Ba2Ag (Pnma)
functional: ML-r2SCAN+rVV10, from the Fermi surface
mean plasma frequency: 2.0 eV